Formula & Space group & Method & Effective electron mass in the c direction [m_0] \\
\hline
Na$_{3}$Sr$_{3}$Sb$_{2}$As & P$\bar{6}$2m, No. 189 & ML-r2SCAN+rVV10 & 0.216 \\
K$_{2}$TlF$_{6}$ & I4/mmm, No. 139 & ML-r²SCAN & 9.4 \\